Estimated by a model fitted to DFT

estimated r²SCAN+rVV10 predicts that the CrB-type VB(101)–Ba(110) interface (remark: this method has passed no lab check, and failed one on pairs that react) has a work of interfacial separation per unit area of 2.1 J/m^2. estimated r²SCAN+rVV10 gives RuSi(110) deposited on P(010) an interface separation energy of 1.3 J/m^2.